These calculated values have been blurred a little, so none is exact.

What does approximate HSE06 give for the binding energy (positive if they attract) (between neutral defects) of the Ga_Al-Hf_Al associate in wurtzite AlN (P63mc)? about 0.07 eV.
As for Cl on O's site next to Ta on Zr's site in monoclinic ZrO2 (P21/c), the binding energy (positive if they attract) (between neutral defects) with approximate HSE06 comes out at 0.42 eV.
Q: What is the approximate HSE06 binding energy (positive if they attract) (between neutral defects) for the Ga_Si-S_O associate in α-quartz SiO2 (P3221)? A: about 2.39 eV.
Method: approximate HSE06; property: binding energy (positive if they attract) (between neutral defects); structure: Cl on Se's site next to N on Se's site in zinc-blende ZnSe (F-43m); value: about 3.3 eV.
Applied to the V_O-H_i associate in monoclinic ZrO2 (P21/c) (remark: the atom fills the vacancy), approximate HSE06 gives the binding energy (positive if they attract) (between neutral defects) as about 2.93 eV.
Approximate HSE06 binding energy (positive if they attract) (between neutral defects) for the F_O-Sr_Hf associate in HfZrO4 (Pc, ordered mixed crystal): 4.5 eV.
For the B_Si-Sc_Si associate in 4H-SiC, approximate HSE06 gives the binding energy (positive if they attract) (between neutral defects) as 0.95 eV.
We consider Mg on Si's site next to Zr on Si's site in α-quartz SiO2 (P3221) (remark: Mg_Si–Zr_Si(0) has rearranged away from the named sites; the host may rearrange around Mg_Si–Zr_Si(0); the host may rearrange around Mg_Si(0)), for which the approximate HSE06 binding energy (positive if they attract) (between neutral defects) is about 1.6 eV.
Approximate HSE06 binding energy (positive if they attract) (between neutral defects) for Cl on S's site next to interstitial H in zinc-blende ZnS (F-43m): about 2.54 eV.
At the approximate HSE06 level, the binding energy (positive if they attract) (between neutral defects) for the Ge_Y-V_Y associate in cubic Y2O3 (Ia-3) (remark: the host may rearrange around Ge_Y–v_Y(0)) is about 3.6 eV.
The approximate HSE06 number for the binding energy (positive if they attract) (between neutral defects) of Zr on Si's site next to interstitial F in α-quartz SiO2 (P3221) (remark: Zr_Si–F_i can rearrange into a lower defect; F_i can rearrange into a lower defect) is about 0.17 eV.
